Rough figures, taken from calculations and perturbed at random

[approximate DFT-HSE06] hexagonal GaN, Cd(Ga)–P(N) (remark: Cd_Ga–P_N(+5) can rearrange into a lower defect; Cd_Ga–P_N(+5) may not be converged; Cd_Ga–P_N(+4) can rearrange into a lower defect; Cd_Ga–P_N(+4) may not be converged; Cd_Ga–P_N can rearrange into a lower defect): (4+/5+) charge transition level below the CBM = 2.34 eV